crystal & method & valence offset (film less substrate) [eV] \\
\hline
InN (0001)A (P6$_3$mc) on a KMgF$_3$ (100) (Pm-3m) substrate & ML-r2SCAN+rVV10 with HSE06 band edges & 4.12 \\